Neural-network predictions for known or invented materials (not simulated directly).

Calculations on melt-quenched amorphous Ga0.06Al0.06Te0.38S0.5 with ML-r2SCAN+D3 (remark: a learned potential made the glass) yield a formation energy per atom of -0.2 eV/atom.

Calculations on V_Cd migration in Cd(TiO)2(AsO4)2 (space group #99) (ion charge: 2, path: the easiest) with ML-HSE06 on a learned potential's paths yield a barrier height for migration of 1.6 eV.

Calculations on SrSeO4 (space group #88) with ML-r2SCAN+rVV10 yield a B_0 of 81 GPa.

With ML-HSE06, we obtain for nitrogen replacing oxygen in BiGaSeO6 (space group #149) (remark: further charges may be stable) a (0/-1) level relative to the valence band maximum of 1.0 eV.

With ML-HSE06, we obtain for amorphous Si38Al33Dy29 oxynitride with 28% N (remark: a learned potential made the glass) an estimated band gap (tail states included) of 4.3 eV.

Calculations on SrZnOSe (space group #186) with ML-DD-r2SCANH with spin-orbit coupling yield an estimated E_g of 3.9 eV.

Calculations on Cl on O's site in NdRhO3 (space group R3) (in the growth that favours it most) with ML-r2SCAN with HSE06 band edges (remark: further charges may be stable) yield a formation energy (E_F = E_g/2) of 2.6 eV.

Calculations on melt-quenched amorphous Al0.65N0.35 with ML-r²SCAN (remark: a learned potential made the glass) yield a formation energy per atom of -0.9 eV/atom.

With ML-HSE06, we obtain for KPuO2(CO3) (space group P63/mmc) an optical dielectric constant of 2.8.

With ML-vdW-DF-cx, we obtain for the (0001) surface plane of TiTe2 (titanium telluride) (space group #164) an E_vac − E_F of 5.0 eV.

Calculations on Rb2LaScSe4 (rubidium lanthanum scandium selenide) (space group #10) (T = 300 K) with ML-r2SCAN+rVV10 yield an isotope-pure lattice thermal conductivity (LTC) of 2.0 W/mK.

With ML-r2SCAN+rVV10, we obtain for bilayer TiTe (remark: this method failed a lab check) a work of separation of 0.40 J/m².

With ML-r²SCAN, we obtain for ThCu2SbTe4Se4 (space group #14) (temperature: 300) an isotopically pure average lattice thermal conductivity at 300 K (r2SCAN, BTE) of 0.6 W/mK.

With ML-r²SCAN, we obtain for Nb2AlZnNi12 (space group Immm) a modulus of rigidity (G) of 99 GPa.

Calculations on the (100) Y2GeS5 surface (space group #6) with ML-r²SCAN yield an ionization energy of 6.0 eV.

Calculations on a native oxygen interstitial in Sr3P2O8 (space group #166) with ML-r2SCAN with HSE06 band edges (remark: further charges may be stable) yield a (+1/0) level relative to the valence band maximum of 1.2 eV.

With ML-r2SCAN with hybrid band edges, we obtain for the a-Er0.7Y0.3O1.09N0.27–Ge interface (remark: a learned potential made the glass; this method failed a lab check; 4f levels left out) a ΔE_c (insulator relative to the semiconductor) of 2.0 eV.

Calculations on La2HfO5 (lanthanum hafnium oxide) (space group #15) with ML-GW (G₀W₀@r2SCAN) yield an estimated E_g of 5.9 eV.

Calculations on RbFe(SeO3)(SeO4) (space group R-3m) with ML-HSE06 yield an optical dielectric constant of 3.1.

Calculations on NbW7Se16 (niobium tungsten selenide) (space group #187) with ML-r2SCAN+rVV10 yield an estimated E_g of 0.0 eV.

With ML-r²SCAN, we obtain for the Ca-Mg-Pd-Pt compound Ca2Mg4Pd7Pt (space group #160) a B_0 of 96 GPa.

Calculations on Cu2ZnSiTeSe3 (space group #8) with ML-HSE06 yield an optical dielectric constant of 7.8.

With ML-HSE06, we obtain for Rb4TeAs2Br3Cl (space group P-1) an estimated E_g of 2.3 eV.

With ML-r²SCAN, we obtain for the (11-1) surface plane of InMoO6 (indium molybdenum oxide) (space group #12) an ionization energy of 7.7 eV.

Calculations on AlAs0.875Sb0.125/InAs0.0625P0.9375 on InP(110) with ML-HSE06 with spin–orbit coupling (remark: this method failed a lab check) yield a ΔE_c (second layer relative to the first layer) of -0.5 eV.

With ML-r²SCAN, we obtain for the (11-20) surface of In5C (space group R-3m) an E_vac − E_F of 3.9 eV.

Calculations on single-layer MoSSe (Se side down) on a Sn(100) electrode with ML-r2SCAN+rVV10 yield an unrelaxed work of separation W_sep of 0.4 J/m².

With ML-r²SCAN, we obtain for Y2MnB6Rh2N2 (space group #129) a bare plasma frequency ω_pl of 3.0 eV.

Calculations on the (12-1) Sr5SiO4Br6 surface (space group #15) (from the bulk band edges) with ML-HSE06 yield an ionization energy of 6.9 eV.

Calculations on germanium replacing phosphorus in SrP3 (strontium phosphide) (space group #12) with ML-r2SCAN+rVV10 with HSE06 band edges (remark: further charges may be stable) yield a (+1/0) level relative to the valence band maximum of 0.0 eV.

Calculations on Sc3InSe4 (space group C2/m) with ML-r²SCAN yield an electron-phonon resistivity at 300 K of 92 μΩ-cm.

With ML-HSE06, we obtain for Na3ScTi2O7 (sodium scandium titanium oxide) (space group #160) an estimated E_g of 4.1 eV.